Q: What does ML-r²SCAN+rVV10 give for caesium calcium bromide in #221 (remark: without LO-TO splitting)?
A: The top zone-centre optical mode is 214 cm-1.

Task: estimate the ML-r²SCAN+U result for Zn3O4 in Pbcm (remark: without LO-TO splitting).
Answer: top zone-centre optical mode 766 cm-1

Task: estimate the ML-r²SCAN result for KCuIr2S4 in P-3m1 (remark: without LO-TO splitting).
Answer: top zone-centre optical mode 406 cm-1

Task: estimate the ML-r²SCAN result for ZrFe₄Sn₂S₈O₄ in #152 (remark: without LO-TO splitting).
Answer: top zone-centre optical mode 724 cm-1